W3Gd2O12 (Pbcn, no. 60)
functional: ML-r2SCAN
Debye temperature θD from the average phonon frequency: 684 K

CrKTl2F6 (P-4, no. 81)
functional: ML-r2SCAN+U
Debye temperature θD from the average phonon frequency: 402 K

Sr3LaSc2AlN7 (P-1)
functional: ML-r2SCAN
Debye temperature θD from the average phonon frequency: 599 K

CaCu8NiMo4O18 (I-4m2)
functional: ML-r2SCAN
Debye temperature θD from the average phonon frequency: 626 K

SrSnAs2O8 (C2/c, no. 15)
functional: ML-r2SCAN
Debye temperature θD from the average phonon frequency: 754 K

Sr6SmScB6O18 (R-3, no. 148)
functional: ML-r2SCAN
Debye temperature θD from the average phonon frequency: 893 K

Mg5Se4S (P3m1, no. 156)
functional: ML-r2SCAN+rVV10
Debye temperature θD from the average phonon frequency: 387 K

Sr3NH3 (Pm-3m, no. 221)
functional: ML-r2SCAN
Debye temperature θD from the average phonon frequency: 732 K

Ga2ZnBa3 (Cmcm, no. 63)
functional: ML-r2SCAN
Debye temperature θD from the average phonon frequency: 169 K

UBi2O6 (C2/c)
functional: ML-r2SCAN+rVV10
Debye temperature θD from the average phonon frequency: 550 K

BiRbSiO5 (R3, no. 146)
functional: ML-r2SCAN
Debye temperature θD from the average phonon frequency: 729 K

SnMgF6 (C2, no. 5)
functional: ML-r2SCAN
Debye temperature θD from the average phonon frequency: 587 K